Machine-learning estimates, not calculations

Formula & Functional & Remark & W$_{sep}$ [J/m^2] \\
\hline
orthorhombic V$_6$Si$_5$(011)/orthorhombic YGe(010) junction & ML-estimated r2SCAN+rVV10 & - & 2.47 \\
P63/mmc NiSb(10-10) on P4/nmm PbClF(001) & ML-estimated r2SCAN+rVV10 & this method failed a lab check: work of separation & 0.25 \\
Be(0001) in contact with RuB$_2$(110) & ML-estimated r2SCAN+rVV10 & this method has passed no lab check, and failed one on pairs that react & 3.89 \\
Pm-3n V3Sn(110) on P-3m1 TiTe2(0001) & ML-estimated r2SCAN+rVV10 & - & 2.35 \\
cubic AgBr(100)/cubic CdS(110) junction & ML-estimated r2SCAN+rVV10 & - & 0.65 \\
Fm-3m VN(100) on P63/mmc InSe(0001) & ML-estimated r2SCAN+rVV10 & this method failed a lab check: work of separation & 0.45 \\
trigonal IrGe$_4$(10$\bar{1}$0)/orthorhombic MoP$_2$(010) junction & ML-estimated r2SCAN+rVV10 & - & 1.6 \\
P-3m1 Ni2In3(10-10) on Fm-3m Co2MnSi(111) & ML-estimated r2SCAN+rVV10 & - & 3.41 \\
cubic ThN(100)/hexagonal AlTi$_4$N$_3$(0001) junction & ML-estimated r2SCAN+rVV10 & - & 2.48 \\
cubic DyH$_2$(111)/cubic Mo(100) junction & ML-estimated r2SCAN+rVV10 & - & 2.81 \\
monoclinic Pd$_5$B$_2$(201)/cubic YNi$_2$(111) junction & ML-estimated r2SCAN+rVV10 & - & 3.79 \\
cubic LiTl(111)/cubic Ta(111) junction & ML-estimated r2SCAN+rVV10 & - & 3.07 \\
cubic YSe(100)/cubic MgPd(110) junction & ML-estimated r2SCAN+rVV10 & - & 1.26 \\
cubic La(100)/cubic CeO$_2$(110) junction & ML-estimated r2SCAN+rVV10 & this method failed a lab check: work of separation & 2.66 \\
P6/mmm BaAg5(10-10) on P63/mmc Tl(0001) & ML-estimated r2SCAN+rVV10 & - & 1.19 \\
Cmcm TiSi2(010) on Pm-3n Nb3Sn(100) & ML-estimated r2SCAN+rVV10 & - & 3.51 \\